Machine-learning estimates for real and hypothetical materials (not calculations).

According to ML-DFT-r2SCAN, Mg3Sn on top of HfO2, interfacial oxygen 4.5 nm⁻² (remark: a learned potential made the glass) has a W_sep (unrelaxed) of 3.3 J/m^2.